Rough figures, taken from calculations and perturbed at random

Compound  Symmetry  System  Method  Remark  Result
ordered Hf0.5Zr0.5O2  #7  hydrogen-lanthanum pair (H_i–La_Hf), ordered alloy structure  approximate HSE06  -  complex binding energy (positive = bound) for La_Hf (q = -1) + H_i (q = +1) -> (La_Hf–H_i) (q = 0) 0.12 eV
zincblende SiC  -  vacancy-boron pair (V_Si–B_Si)  approximate HSE06  B_Si–v_Si can rearrange into a lower defect; v_Si can rearrange into a lower defect  complex binding energy (positive = bound) for Fermi level at the conduction band minimum -0.47 eV